| Formula | Space group | Theory | max. shear d coefficient [pC/N] |
|---|---|---|---|
| Ag2CuP2O7 | P-42_1m, #113 | ML-r2SCAN and HSE06 | 5 |
| Na3TaTeSe3 | R3m, #160 | ML-r2SCAN meta-GGA | 18 |
| K2Se3 | Cmc2_1, #36 | ML-r2SCAN+rVV10 and r2SCAN | 15 |
| ZnFeTi(AsO4)3 | I-4, #82 | ML-r2SCAN+U and HSE06 | 6 |
| Cr2InAsSeS3 | P1, #1 | ML-r2SCAN+rVV10 and r2SCAN | 9 |
| Zn2InPS2 | Pca21 | ML-r2SCAN+rVV10 and PBEsol+U | 4 |
| AgAlGeSe4 | I-4, #82 | ML-r2SCAN+rVV10 and r2SCAN | 8 |
| Sr2YCu2GaO7 | Ima2, #46 | ML-r2SCAN and HSE06 | 5 |
| MnSiTeO6 | P312, #149 | ML-r2SCAN+U and HSE06 | 1.5 |
| Cd3TeS2 | Fdd2 | ML-r2SCAN+rVV10 and r2SCAN | 11 |
| Ag2CdSnSeTe3 | Cm, #8 | ML-r2SCAN+rVV10 and r2SCAN | 8 |
| Ag3Sc2GaSe6 | C2, #5 | ML-r2SCAN+rVV10 and r2SCAN | 19 |